Estimates for ideal, clean interfaces

ErMg(110) (Pm-3m) covered by Dy(10-11) (P63/mmc) by ML-predicted r2SCAN+rVV10 → separation work 1.97 J/m2
LiRhO2(0001) (R-3m) covered by MoP(10-10) (P-6m2) by ML-predicted r2SCAN+rVV10 (remark: this method failed a lab check: work of separation) → separation work 0.77 J/m2
ScNi2(110) (Fd-3m) covered by Co2FeAl(110) (Fm-3m) by ML-predicted r2SCAN+rVV10 → separation work 3.93 J/m2
Hf2S(10-10) (P63/mmc) covered by ZrPtGe(101) (Pnma) by ML-predicted r2SCAN+rVV10 → separation work 2.75 J/m2
Fm-3m YH2(111) on R-3m RbLaSe2(10-14) by ML-predicted r2SCAN+rVV10 (remark: this method failed a lab check: work of separation) → separation work 0.59 J/m2
In(101) (I4/mmm) covered by Tm(10-11) (P63/mmc) by ML-predicted r2SCAN+rVV10 → separation work 2.32 J/m2
Sb2Te(0001) (P-3m1) covered by TiGe2(010) (Fddd) by ML-predicted r2SCAN+rVV10 → separation work 0.75 J/m2
ScPt(110) (Pm-3m) covered by Zr5Si3(10-10) (P63/mcm) by ML-predicted r2SCAN+rVV10 → separation work 3.26 J/m2